compound & space group & functional & remark & minimum lattice thermal conductivity [W/(m K)] \\
\hline
Cr2NbV3(PO4)6 & P3m1 & ML-r²SCAN+U & - & 1.73 \\
sodium magnesium phosphate & Cmcm, no. 63 & ML-DFT (r2SCAN) & - & 1.87 \\
Co$_{4}$TaLu$_{4}$As$_{2}$O$_{21}$ & P$\bar{3}$1m, no. 162 & ML-DFT (r2SCAN) & - & 1.49 \\
Al$_{5}$Zn$_{2}$Ag$_{4}$ & C2/m, no. 12 & ML-DFT (r2SCAN) & probably metallic, and in good metals electrons carry most of the heat & 0.86 \\
hexagonal Ti$_4$CeZnN$_2$ & #187 & ML-DFT (r2SCAN) & probably metallic, and in good metals electrons carry most of the heat & 1.28 \\
Sn$_{6}$IrSc$_{2}$ & Cmmm, no. 65 & ML-DFT (r2SCAN) & probably metallic, and in good metals electrons carry most of the heat & 0.574 \\
Ti$_{4}$SiCo$_{5}$ & P4/mmm, no. 123 & ML-DFT (r2SCAN) & probably metallic, and in good metals electrons carry most of the heat & 1.47 \\
Ag$_{2}$CoSc$_{3}$ & Cmmm, no. 65 & ML-DFT (r2SCAN) & probably metallic, and in good metals electrons carry most of the heat & 0.762 \\
In$_{4}$HgP$_{4}$Se & R3m, no. 160 & ML-r²SCAN+rVV10 & - & 0.563 \\
CsLi3Si4O10 & C2/m & ML-DFT (r2SCAN) & - & 1.17 \\
SnAg$_{3}$F$_{7}$ & Cm, no. 8 & ML-DFT (r2SCAN) & - & 0.523 \\
Sr2MoVO6 & I4/m & ML-r²SCAN+U & - & 1.59 \\